| formula | space group | functional | phonon zero-point energy E<sub>ZP</sub> [meV/atom] |
|---|---|---|---|
| Ca<sub>3</sub>ZnO<sub>4</sub> | R-3, no. 148 | ML-r2SCAN+U | 54.2 |